Machine-learning estimates, not calculations

the cubic YSe(100)/orthorhombic In4Se3(010) interface was studied in ML-estimated r2SCAN+rVV10 (remark: this method failed a lab check: work of separation), where its separation work equals 0.6 J m-2.
Within ML-estimated r2SCAN+rVV10, the hexagonal YB2(10-11)/cubic CdTe(100) interface (remark: this method failed a lab check: work of separation) is found to have a separation work of 1.29 J m-2.
the rhombohedral Bi2Te2S(0001)/rhombohedral BiI3(0001) interface was studied in ML-estimated r2SCAN+rVV10, where its separation work equals 0.24 J m-2.
the CrB-type TaB(010)/cubic Ar(111) interface was studied in ML-estimated r2SCAN+rVV10 (remark: this method failed a lab check: work of separation), where its separation work equals 0.31 J m-2.
Within ML-estimated r2SCAN+rVV10, P6/mmm ThIr5(0001) on Pm-3m NbRh3(111) is found to have a separation work of 5.39 J m-2.
the rhombohedral TlSbTe2(0001)/cubic Si(100) interface was studied in ML-estimated r2SCAN+rVV10, where its separation work equals 0.68 J m-2.
the body-centered tetragonal In(101)/TiSi2-type RuAl2(001) interface was studied in ML-estimated r2SCAN+rVV10 (remark: this method failed a lab check: work of separation), where its separation work equals 1.89 J m-2.
Within ML-estimated r2SCAN+rVV10, Fd-3m LiZn(111) on I41/amd Sn(100) is found to have a separation work of 1.18 J m-2.
the fluorite ThO2(110)/1:2 ordered perovskite Ba3MgNb2O9(11-20) interface was studied in ML-estimated r2SCAN+rVV10, where its separation work equals 1.15 J m-2.
the cubic SrHg(100)/orthorhombic Te2SO7(010) interface was studied in ML-estimated r2SCAN+rVV10 (remark: this method failed a lab check: work of separation), where its separation work equals 1.3 J m-2.
the monoclinic Nb2Se(100)/hexagonal Nb5N6(0001) interface was studied in ML-estimated r2SCAN+rVV10, where its separation work equals 1.72 J m-2.
Within ML-estimated r2SCAN+rVV10, the rhombohedral SrSn2As2(0001)/CrB-type TaB(001) interface is found to have a separation work of 1.88 J m-2.